Estimated by a model fitted to DFT

{"compound": "zinc-blende ZnTe", "system": "Ga on Te moving with a neighbouring V_Te in the +1 charge state", "method": "ML-predicted HSE06", "migration barrier [eV]": 1.64}